Surrogate-model predictions for real and hypothetical materials (not calculations):

- amorphous silicon tantalum yttrium oxynitride (Ta/(Si+Ta+Y) = 0.16, Y/(Si+Ta+Y) = 0.13, N/(N+O) = 0.05): ML-HSE06 (remark: a learned potential made the glass) estimated band gap including tail states 4.6 eV
- TiO₂/Y₂O₃-doped SiO₂ glass (13.8 mol% TiO₂ and 6.4 mol% Y₂O₃): ML-HSE06 (remark: a learned potential made the glass) estimated band gap including tail states 4.9 eV
- amorphous Ta44Si37Y19 oxynitride with 18% N: ML-HSE06 (remark: a learned potential made the glass) estimated band gap including tail states 3.9 eV
- amorphous Y60Ti30Si10 oxide: ML-r²SCAN (remark: a learned potential made the glass) estimated band gap including tail states 3.5 eV